Learned estimates of DFT results for materials that may not exist (not first-principles results)

[ML-DFT (r2SCAN)] orthorhombic Y2Ag5Ga5 [Amm2]: interband ε2 (1 eV) = 39.0
[ML-DFT (r2SCAN)] SrIrGa [P4/nmm]: interband ε2 (1 eV) = 28.5
[ML-DFT (r2SCAN)] tetragonal LaCoRuSi2 [I-4m2]: interband ε2 (1 eV) = 22.6
[ML-DFT (r2SCAN)] monoclinic Sr3Mg2Pd4 [C2/m]: interband ε2 (1 eV) = 23.7
[ML-DFT (r2SCAN)] monoclinic Co2RhSe6 [C2/m]: interband ε2 (1 eV) = 20.0
[ML-DFT (r2SCAN)] cubic ScPd2Zn [Fm-3m]: interband ε2 (1 eV) = 10.2
[ML-DFT (r2SCAN)] orthorhombic ThBN [Cmcm]: interband ε2 (1 eV) = 10.0
[ML-DFT (r2SCAN)] monoclinic LaAu9Sc3 [C2/m]: interband ε2 (1 eV) = 37.1
[ML-DFT (r2SCAN)] tetragonal Ca2Au3Sb [P41212]: interband ε2 (1 eV) = 21.7
[ML-DFT (r2SCAN)] Sm3Hf3Cu2Sn6Pd4 [Cmme]: interband ε2 (1 eV) = 25.8
[ML-DFT (r2SCAN)] trigonal Mg4Sn2CN [P-3]: interband ε2 (1 eV) = 12.7
[ML-DFT (r2SCAN)] orthorhombic OPdAuSn [Pmmm]: interband ε2 (1 eV) = 14.1
[ML-DFT (r2SCAN)] MgIr2Au [P4/mmm]: interband ε2 (1 eV) = 44.5
[ML-r2SCAN+rVV10] trigonal HfVCTe2 [P3m1]: interband ε2 (1 eV) = 18.8
[ML-DFT (r2SCAN)] tetragonal MgTi2Pd3 [P4/mmm]: interband ε2 (1 eV) = 37.5
[ML-DFT (r2SCAN)] orthorhombic SrYSi2Ni2Ge2 [Pmmm]: interband ε2 (1 eV) = 21.5
[ML-DFT (r2SCAN)] rhombohedral Ba6RhCuAu2 [R3]: interband ε2 (1 eV) = 26.1
[ML-DFT (r2SCAN)] triclinic Zr2Sc4FeRhC4N4 [P1]: interband ε2 (1 eV) = 16.2
[ML-DFT (r2SCAN)] trigonal AuAmO4 [P-3m1]: interband ε2 (1 eV) = 8.1
[ML-DFT (r2SCAN)] monoclinic Yb4Ni3As8IrRh3N [P21/m]: interband ε2 (1 eV) = 29.5
[ML-DFT (r2SCAN)] orthorhombic Y2Cu3Si5 [Ibam]: interband ε2 (1 eV) = 35.2
[ML-DFT (r2SCAN)] orthorhombic HfScZn12GaPd3 [Imm2]: interband ε2 (1 eV) = 48.9
[ML-DFT (r2SCAN)] orthorhombic YSc12Te8S3 [Cmmm]: interband ε2 (1 eV) = 22.5
[ML-DFT (r2SCAN)] tetragonal Pt4Ni5Cu [P4/mmm]: interband ε2 (1 eV) = 41.8
[ML-DFT (r2SCAN)] monoclinic Mg2In8Sn [C2/m]: interband ε2 (1 eV) = 81
[ML-DFT (r2SCAN)] orthorhombic Mg2Rh2B [Cmmm]: interband ε2 (1 eV) = 18.9
[ML-DFT (r2SCAN)] tetragonal Co2RhPt [P4mm]: interband ε2 (1 eV) = 54.6
[ML-r2SCAN+rVV10] cubic Ba12Lu3O4 [Im-3]: interband ε2 (1 eV) = 20.8
[ML-DFT (r2SCAN)] orthorhombic CaAl2Cu [Cmcm]: interband ε2 (1 eV) = 24.2
[ML-DFT (r2SCAN)] tetragonal Sr5Sc7Pd3Ru [I4/mcm]: interband ε2 (1 eV) = 28.6
[ML-DFT (r2SCAN)] orthorhombic Th4Ni2C5 [Pmmm]: interband ε2 (1 eV) = 22.0
[ML-DFT (r2SCAN)] cubic Co2HfGa [Fm-3m]: interband ε2 (1 eV) = 12.2